Surrogate-model predictions for materials that may not exist:

TiMnGe<sub>4</sub>O<sub>12</sub> (C2) was studied in ML-r²SCAN+U, where its Curie Weiss temperature equals 7 K.
PbBaS<sub>2</sub> (R-3m) was studied in ML-HSE, where its predicted least direct gap with spin-orbit coupling equals 2.12 eV.
Nb<sub>2</sub>BeO<sub>6</sub> (C2/c) was studied in ML-HSE, where its birefringence equals 0.144.
Zn2SiO4 (Ama2) was studied in ML-r²SCAN, where its electron polaron binding equals 111 meV.
MgCa2V2O8 (Amm2) (at 300 K) was studied in ML-r²SCAN+U, where its heat capacity weighted anharmonic linewidth percent of frequency equals 5.06.
Within ML-r²SCAN, ZnPd<sub>2</sub>Y<sub>6</sub> (Immm) is found to have an interband ε2 (3 eV) of 8.1.
Within ML-r²SCAN, Co4CAs2 (Pbam) is found to have a resistivity times mean free path along best axis of 15.7 ×10⁻¹⁶ Ω m².
WV<sub>7</sub>Ca<sub>12</sub>O<sub>32</sub> (P-1) was studied in ML-r²SCAN, where its ionic permittivity equals 11.2.